According to ML-r2SCAN with hybrid band edges, amorphous Si0.8Sc0.2O1.9 on Ge (remark: a learned potential made the glass; this method failed a lab check) has a conduction band discontinuity ΔEc (positive if higher in Si0.8Sc0.2O1.9) of 4.17 eV.